# Predictions of a model fitted to DFT for materials that may not exist (not calculations)

crystal & method & remark & result \\
\hline
crystalline Sc3NiN4 on amorphous Al2O3 & ML-r²SCAN & a learned potential made the glass & unrelaxed Wad 1.95 J m⁻² \\
a-Al0.45Mg0.38Hf0.17O1.395 & ML-r2SCAN with HSE06's shift & a learned potential made the glass; this method failed a lab check & estimated E_Tauc 5.56 eV \\